Surrogate-model predictions

## TaRuSb (110) [F-43m] on MgSe2 (100) [Pa-3]
surrogate r²SCAN+rVV10 results
work of separation: 1.98 J m⁻²

## LaRu2 (111) [Fd-3m] on YPtSb (110) [F-43m]
surrogate r²SCAN+rVV10 results
remark: this method failed a lab check: work of separation
work of separation: 2.12 J m⁻²

## Li (111) [Im-3m] on Al (111) [Fm-3m]
surrogate r²SCAN+rVV10 results
work of separation: 1.44 J m⁻²

## Ru (0001) [P6_3/mmc] on Al2Ge2O7 (11-1) [C2/c]
surrogate r²SCAN+rVV10 results
remark: this method failed a lab check: work of separation
work of separation: 1.25 J m⁻²

## ThN (110) [Fm-3m] on BN (110) [F-43m]
surrogate r²SCAN+rVV10 results
remark: this method failed a lab check: work of separation
work of separation: 2.09 J m⁻²

## CrB4 (100) [Pnnm] on Sr2Ru3O10 (10-1) [C2/m]
surrogate r²SCAN+rVV10 results
work of separation: 4.8 J m⁻²

## P63/mmc Ru(10-10) on Fm-3m La(111)
surrogate r²SCAN+rVV10 results
work of separation: 4.07 J m⁻²

## ThGe (100) [Fm-3m] on SnO (001) [P4/nmm]
surrogate r²SCAN+rVV10 results
remark: this method failed a lab check: work of separation
work of separation: 0.67 J m⁻²

## P3121 IrGe4(10-10) on P63/mmc Mg(10-10)
surrogate r²SCAN+rVV10 results
work of separation: 1.72 J m⁻²

## P63/mmc PdTe(10-10) on Pm-3m RbGeI3(110)
surrogate r²SCAN+rVV10 results
remark: this method failed a lab check: work of separation
work of separation: 0.25 J m⁻²

## GeAsSe (001) [Pnna] on ZnAl2S4 (100) [Fd-3m]
surrogate r²SCAN+rVV10 results
work of separation: 0.22 J m⁻²

## SrF2 (110) [Fm-3m] on AgCl (100) [Fm-3m]
surrogate r²SCAN+rVV10 results
work of separation: 0.62 J m⁻²

## P63/mmc Cd(0001) on I-42d AgGaS2(103)
surrogate r²SCAN+rVV10 results
remark: this method failed a lab check: work of separation
work of separation: 0.64 J m⁻²

## LiCl (100) [Fm-3m] on SrMoO4 (001) [I4_1/a]
surrogate r²SCAN+rVV10 results
work of separation: 0.37 J m⁻²

## ZnAl2Se4 (001) [I-4] on GaP (100) [F-43m]
surrogate r²SCAN+rVV10 results
work of separation: 1.26 J m⁻²

## Hf3Si2 (111) [P4/mbm] on AgCl (100) [Fm-3m]
surrogate r²SCAN+rVV10 results
remark: this method failed a lab check: work of separation
work of separation: 2.14 J m⁻²